Calculated results with some random noise added

Q: What does approximate HSE06 give for Ta on Hf's site next to Y on Hf's site in baddeleyite-type HfO2?
A: The ε(+1/0) above the valence band maximum is 0.35 eV.

Q: What does approximate HSE06 give for C on Al's site in α-Al2O3 (R-3c)?
A: The transition level above valence band (+1/0) is 4.83 eV.

Task: estimate the approximate HSE06 result for interstitial N next to interstitial N in 4H-SiC.
Answer: E(0/-2) − E_VBM 2.68 eV

Task: estimate the approximate HSE06 result for arsenic substituting for nitrogen in wurtzite AlN (remark: As_N can rearrange into a lower defect).
Answer: ε(+1/0) referenced to the valence band edge 0.9 eV

Q: What does approximate HSE06 give for a C atom at an interstitial site in silicon?
A: The ε(0/-1) − E_V is 1.42 eV.